Surrogate-model predictions

Task: estimate the surrogate r2SCAN+rVV10 result for a HfTe$_{2}$(0001) (P$\bar{3}$m1)/Al$_{5}$C$_{3}$N(0001) (P6$_{3}$/mmc) stack (remark: this method failed a lab check: work of separation).
Answer: interface separation energy 0.44 J/m²

Task: estimate the surrogate r2SCAN+rVV10 result for a ZnCN$_{2}$(110) (I$\bar{4}$2d)/RbTmO$_{2}$(10$\bar{1}$4) (R$\bar{3}$m) stack.
Answer: interface separation energy 0.67 J/m²

Task: estimate the surrogate r2SCAN+rVV10 result for a Be(10$\bar{1}$0) (P6$_{3}$/mmc)/LuN(100) (Fm$\bar{3}$m) stack (remark: this method failed a lab check: work of separation).
Answer: interface separation energy 1.72 J/m²

Q: What does surrogate r2SCAN+rVV10 give for an AlN(0001)B (P6$_{3}$mc)/Al$_{2}$O$_{3}$(0001) (R$\bar{3}$c) stack?
A: The interface separation energy is 2.47 J/m².

Task: estimate the surrogate r2SCAN+rVV10 result for P4/mcc NbTe4(100) on P41212 Ti5Si4(101).
Answer: interface separation energy 1.83 J/m²

Q: What does surrogate r2SCAN+rVV10 give for a CuTe(001) (Pmmn)/Cu$_{2}$CdSnS$_{4}$(001) (I$\bar{4}$2m) stack (remark: this method failed a lab check: work of separation)?
A: The interface separation energy is 0.28 J/m².

Task: estimate the surrogate r2SCAN+rVV10 result for a FeAs$_{2}$(101) (Pnnm)/SnF$_{3}$(100) (Fm$\bar{3}$m) stack.
Answer: interface separation energy 0.57 J/m²

Q: What does surrogate r2SCAN+rVV10 give for a DyH$_{2}$(110) (Fm$\bar{3}$m)/Ca$_{2}$Al$_{2}$O$_{5}$(010) (Ima2) stack (remark: this method failed a lab check: work of separation)?
A: The interface separation energy is 1.73 J/m².

Q: What does surrogate r2SCAN+rVV10 give for R-3m Ti8C5(0001) on Im-3m Na(111)?
A: The interface separation energy is 1.37 J/m².

Q: What does surrogate r2SCAN+rVV10 give for a ZnAl$_{2}$S$_{4}$(100) (Fd$\bar{3}$m)/HfO$_{2}$(100) (Pca2$_{1}$) stack?
A: The interface separation energy is 1.24 J/m².

Task: estimate the surrogate r2SCAN+rVV10 result for a SrPd$_{2}$(100) (Fd$\bar{3}$m)/TmMg(110) (Pm$\bar{3}$m) stack.
Answer: interface separation energy 2.75 J/m²

Task: estimate the surrogate r2SCAN+rVV10 result for a Pt(111)/HfN(110) stack (remark: this method has passed no lab check, and failed one on pairs that react).
Answer: work of interfacial separation per unit area 4.37 J/m²

Task: estimate the surrogate r2SCAN+rVV10 result for Fd-3m LaRu2(100) on Im-3m Na(100).
Answer: interface separation energy 1.26 J/m²

Q: What does surrogate r2SCAN+rVV10 give for a Pd(100) (Fm$\bar{3}$m)/PbSe(110) (Fm$\bar{3}$m) stack (remark: this method failed a lab check: work of separation)?
A: The interface separation energy is 1.92 J/m².

Task: estimate the surrogate r2SCAN+rVV10 result for a NdCd(111) (Pm$\bar{3}$m)/Ti$_{5}$Al$_{2}$C$_{3}$(0001) (R$\bar{3}$m) stack.
Answer: interface separation energy 3.02 J/m²

Q: What does surrogate r2SCAN+rVV10 give for a Ni(100) (Fm$\bar{3}$m)/LiPd(10$\bar{1}$0) (P$\bar{6}$m2) stack?
A: The interface separation energy is 3.42 J/m².

Task: estimate the surrogate r2SCAN+rVV10 result for a LiGa(111) (Fd$\bar{3}$m)/Ag$_{2}$ZnSiS$_{4}$(010) (Pc) stack (remark: this method failed a lab check: work of separation).
Answer: interface separation energy 0.75 J/m²

Task: estimate the surrogate r2SCAN+rVV10 result for a Rb$_{2}$TeCl$_{6}$(111) (Fm$\bar{3}$m)/InSe(0001) (P6$_{3}$/mmc) stack.
Answer: interface separation energy 0.21 J/m²

Task: estimate the surrogate r2SCAN+rVV10 result for a NdZn(110) (Pm$\bar{3}$m)/Ir$_{3}$Ge$_{7}$(110) (Im$\bar{3}$m) stack.
Answer: interface separation energy 2.65 J/m²

Q: What does surrogate r2SCAN+rVV10 give for a CaCl$_{2}$(100) (Pnnm)/BaMoO$_{4}$(001) (I4$_{1}$/a) stack?
A: The interface separation energy is 0.51 J/m².

Q: What does surrogate r2SCAN+rVV10 give for a Ni(111)/Zr-ended ZrB$_{2}$(0001) stack (remark: this method has passed no lab check, and failed one on pairs that react)?
A: The work of interfacial separation per unit area is 5.05 J/m².

Task: estimate the surrogate r2SCAN+rVV10 result for a NbAu$_{2}$(10$\bar{1}$0) (P6/mmm)/RhSi(100) (P2$_{1}$3) stack.
Answer: interface separation energy 4.01 J/m²

Task: estimate the surrogate r2SCAN+rVV10 result for Cmcm SrSn(111) on I4/mmm MoSi2(101).
Answer: interface separation energy 1.59 J/m²

Q: What does surrogate r2SCAN+rVV10 give for a Na(111) (Im$\bar{3}$m)/CaCl$_{2}$(010) (Pnnm) stack (remark: this method failed a lab check: work of separation)?
A: The interface separation energy is 0.27 J/m².